Calculated results with some random noise added

Interstitially diffusing P, q = +5 in GeO2 (α-quartz) was studied in approximate r2SCAN, where its hopping barrier for long-range diffusion (along [0 0 1]) equals 2.7 eV.
Mg_Ta–V_Ta pair in TaN (space group P-6m2) (WC-type) was studied in approximate r2SCAN, where its long-range migration barrier (within the (0 0 1) plane) equals 3.4 eV.
P atom at an interstitial site [+3] in ZnO (wurtzite) was studied in approximate r2SCAN (remark: In r2SCAN a form with the displaced host atom further from the guest, or the host further rearranged, lies up to 0.3 eV below the lowest compact form; At the lowest form or the saddle a carrier is only weakly bound, and spreads over much of the supercell), where its migration barrier (within the (0 0 1) plane) equals 1.21 eV.
Cu on Cd moving with a neighbouring V_Cd in charge state -2 in zinc-blende CdTe (unpaired electrons: 1) was studied in approximate HSE06, where its migration enthalpy (in all three dimensions) equals 0.7 eV.
The Mg_Al–V_Al complex in the -4 charge state in zinc-blende AlAs was studied in approximate r2SCAN (remark: The guest and the vacancy have formal charges of one sign, so they may repel, and be kept together only by the definition; In r2SCAN a form with the empty site further from the guest, or the host further rearranged, lies up to 0.3 eV below the lowest compact form; The r2SCAN search in 216 sites also met a path whose top is at only about 1.5 eV), where its energy barrier for diffusion (excluding formation) (in all three dimensions) equals 1.85 eV.